A fitted model's guesses.

NaTaO3/K0.5Ag0.5Nb0.5Sb0.5O3 on KTaO3(001) | an ML model of a dielectric-dependent hybrid+SOC (remark: this method failed a lab check) | conduction band offset E_c(second layer) − E_c(first layer): 0.1 eV
K0.5Na0.5Ta0.5Sb0.5O3/YLuO3 interface, strained to BiInO3 (001) | an ML model of a dielectric-dependent hybrid+SOC (remark: this method failed a lab check) | conduction band offset E_c(second layer) − E_c(first layer): 2.3 eV
BiScO3/KNbO3 on AgSbO3(001) | an ML model of a dielectric-dependent hybrid+SOC (remark: this method failed a lab check) | conduction band offset E_c(second layer) − E_c(first layer): -1.5 eV
Y0.5La0.5InO3/LaIn0.5Al0.5O3 interface, strained to Ba0.5Sr0.5ZrO3 (001) | an ML model of a dielectric-dependent hybrid+SOC (remark: this method failed a lab check) | conduction band offset E_c(second layer) − E_c(first layer): 1.1 eV
Ba0.5Pb0.5Hf0.5Ti0.5O3/Y0.5La0.5ScO3 interface, strained to SrTiO3 (001) | an ML model of a dielectric-dependent hybrid+SOC (remark: this method failed a lab check) | conduction band offset E_c(second layer) − E_c(first layer): 2.3 eV
Bi0.5La0.5ScO3/NaSbO3 interface, strained to PbTiO3 (001) | an ML model of a dielectric-dependent hybrid+SOC (remark: this method failed a lab check) | conduction band offset E_c(second layer) − E_c(first layer): -2.3 eV
KTaO3/Ba0.5Sr0.5TiO3 on BaTi0.5Ge0.5O3(001) | an ML model of a dielectric-dependent hybrid+SOC (remark: this method failed a lab check) | conduction band offset E_c(second layer) − E_c(first layer): -0.1 eV
β-AlIn0.25Ga0.75O3/β-Al1.25In0.5Ga0.25O3 on β-Al1.5In0.25Ga0.25O3(−201) | an ML model of a dielectric-dependent hybrid+SOC (remark: this method failed a lab check) | conduction band offset E_c(second layer) − E_c(first layer): 0.0 eV
β-Al1.5In0.25Ga0.25O3/β-Al0.5In0.25Ga1.25O3 interface, strained to β-Al0.75In0.5Ga0.75O3 (010) | an ML model of a dielectric-dependent hybrid+SOC (remark: this method failed a lab check) | conduction band offset E_c(second layer) − E_c(first layer): -0.7 eV
LaGa0.75Sc0.25O3/CaZrO3 on KTaO3(001) | an ML model of a dielectric-dependent hybrid+SOC (remark: this method failed a lab check) | conduction band offset E_c(second layer) − E_c(first layer): -0.6 eV
KNbO3/Ag0.5K0.5TaO3 interface, strained to LaScO3 (001) | an ML model of a dielectric-dependent hybrid+SOC (remark: this method failed a lab check) | conduction band offset E_c(second layer) − E_c(first layer): 0.7 eV
YAl0.25Lu0.75O3/SrTiO3 on NaTa0.25Nb0.75O3(001) | an ML model of a dielectric-dependent hybrid+SOC (remark: this method failed a lab check) | conduction band offset E_c(second layer) − E_c(first layer): -3.1 eV
Ba0.5Ca0.5Zr0.75Hf0.25O3/Sr0.5Pb0.5Zr0.25Hf0.75O3 interface, strained to BaSnO3 (001) | an ML model of a dielectric-dependent hybrid+SOC (remark: this method failed a lab check) | conduction band offset E_c(second layer) − E_c(first layer): -0.1 eV
β-Ga1.25Al0.75O3/β-AlGa0.5In0.5O3 interface, strained to β-Al0.25Ga1.75O3 (010) | an ML model of a dielectric-dependent hybrid+SOC (remark: this method failed a lab check) | conduction band offset E_c(second layer) − E_c(first layer): -0.8 eV
BaTi0.5Sn0.5O3/LaScO3 interface, strained to PrScO3 (001) | an ML model of a dielectric-dependent hybrid+SOC (remark: this method failed a lab check) | conduction band offset E_c(second layer) − E_c(first layer): 1.6 eV
YAl0.5In0.5O3/K0.5Ag0.5NbO3 on LaScO3(001) | an ML model of a dielectric-dependent hybrid+SOC (remark: this method failed a lab check) | conduction band offset E_c(second layer) − E_c(first layer): -2.6 eV